ML-r2SCAN gives the (201) surface plane of orthorhombic SrV2O6 in C222, No. 21 a surface energy γ of 0.51 J/m2.

ML-r2SCAN predicts that the (111) surface plane of cubic GeBrF in P2_13, No. 198 has a surface energy γ of 0.07 J/m2.

ML-r²SCAN+rVV10 predicts that the (100) surface of TlUCl6 in C2/m has a surface energy γ of 0.14 J/m2.

ML-r²SCAN+rVV10 gives the (015) surface of Na8As2Se in Immm a surface energy γ of 0.45 J/m2.